Surrogate-model predictions

At the ML-HSE06 level, K on the Si sublattice in the first coordination shell of the O interstitial in α-quartz SiO2 (remark: shallow levels aren't counted) shows a transition level above valence band (-3/-5) of 5.96 eV.